Approximate values from a learned model for real and hypothetical materials (not first-principles results).

the interface of InxGa1−xP (x = 0.5) with Al0.0625Ga0.9375As0.375P0.625 (substrate: GaAs(110)) was studied in ML-HSE06+SOC (remark: this method failed a lab check), where its barrier height for holes going from In0.5Ga0.5P to Al0.0625Ga0.9375As0.375P0.625 equals -0.2 eV.

Ra2AlSn2Ge [P63mc] was studied in ML-r2SCAN+rVV10, where its predicted electronic band gap equals 0.0 eV.